# Approximate values from a learned model for possibly hypothetical materials

At the ML-r2SCAN+rVV10 level, Zr₃Ge (100) [P4₂/n]/Mo₂B (001) [I4/mcm] shows a shortest nearest-neighbor distance across the interface of 2.56 Å.
According to ML-r2SCAN+rVV10, FeNi₃ (100) [Pm3̄m]/SnO₂ (100) [P4₂/mnm] has a shortest nearest-neighbor distance across the interface of 1.86 Å.
According to ML-r2SCAN+rVV10, P-6m2 TaN(10-11) on R-3m Al4C3(0001) has a shortest nearest-neighbor distance across the interface of 2.21 Å.
At the ML-r2SCAN+rVV10 level, Yb (110) [Fm3̄m]/Bi₂GeO₅ (100) [Cmc2₁] shows a shortest nearest-neighbor distance across the interface of 2.14 Å.
According to ML-r2SCAN+rVV10, Fe₃Si (111) [Fm3̄m]/AlB₂ (101̄1) [P6/mmm] has a shortest nearest-neighbor distance across the interface of 2.04 Å.
At the ML-r2SCAN+rVV10 level, Pm-3m TiRu(110) on C2/c BiVO4(010) shows a shortest nearest-neighbor distance across the interface of 1.94 Å.
According to ML-r2SCAN+rVV10, TiSi₂ (111) [Fddd]/Hf₅Te₄ (110) [I4/m] has a shortest nearest-neighbor distance across the interface of 2.63 Å.
According to ML-r2SCAN+rVV10, SrF₂ (111) [Fm3̄m]/PtF₄ (100) [Fdd2] has a shortest nearest-neighbor distance across the interface of 2.11 Å.